Surrogate-model predictions for materials that may not exist

ML-r²SCAN+rVV10 predicts that Co(0001) on B-ended VB2(0001) (aluminium diboride structure) (remark: this method failed a lab check) has a work of adhesion (lesser of the work of separation and twice the metal surface energy) of 4.50 J/m^2.

ML-r²SCAN+rVV10 gives Sb(0001) on Ti2N(110) (anti-rutile structure) (remark: this method failed a lab check) a work of adhesion (lesser of the work of separation and twice the metal surface energy) of 0.66 J/m^2.

ML-r²SCAN+rVV10 predicts that Zn(0001) on B-ended HfB2(0001) (aluminium diboride structure) (remark: this method failed a lab check) has a work of adhesion (lesser of the work of separation and twice the metal surface energy) of 1.16 J/m^2.

ML-r²SCAN+rVV10 gives NiAl (110) on a VN (110) substrate (remark: this method failed a lab check) a work of adhesion (lesser of the work of separation and twice the metal surface energy) of 3.04 J/m^2.